Compound	Space group	System	Method	Remark	Result
TaZn$_{2}$N$_{3}$	Cmc2$_{1}$	zinc-on-nitrogen antisite	ML-HSE06	further charges may be stable	(1+/0) CTL above the VBM 2.50 eV
YHfScBaSe$_{6}$	Pc	-	ML-HSEsol	-	estimated band-gap energy 1.73 eV
crystalline Mo$_{3}$OsC$_{4}$ on top of a-ZrO$_{2}$	-	-	ML-r²SCAN	a learned potential made the glass	work of adhesion W$_{ad}$ for rigid separation 1.75 J m⁻²
RhErGe$_{2}$	Immm	-	ML-r2SCAN, quasi-harmonic to first order	-	direction-averaged linear expansion coefficient α$_{L}$(300 K) computed with the r2SCAN functional 9.8 10⁻⁶/K